Estimated by a model fitted to DFT

Q: What does ML-r2SCAN+rVV10 give for cubic C(100) on a t-ZrO$_2$(100) substrate?
A: The work of separation W$_{sep}$ is 1.47 J/m².

Q: What does ML-r2SCAN+rVV10 give for P-6m2 WC(10-11) on Cmcm HfSi2(021)?
A: The work of separation W$_{sep}$ is 3.35 J/m².

Q: What does ML-r2SCAN+rVV10 give for Sr$_3$SnO(100) on an Ag$_2$F(10$\bar{1}$0) substrate?
A: The work of separation W$_{sep}$ is 2.75 J/m².

Task: estimate the ML-r2SCAN+rVV10 result for NdZn(111) on an AuI(001) substrate (remark: this method failed a lab check: work of separation).
Answer: work of separation W$_{sep}$ 1.78 J/m²